Machine-learning estimates, not calculations

When migration of the N_{C}–V_{C} pair in 4H-carborundum (triply negative) is calculated with surrogate DFT-HSE06, the migration barrier is 4.01 eV.
When migration of the Te interstitial in bixbyite yttrium sesquioxide (net charge 0) is calculated with surrogate DFT-HSE06, the migration barrier is 1.08 eV.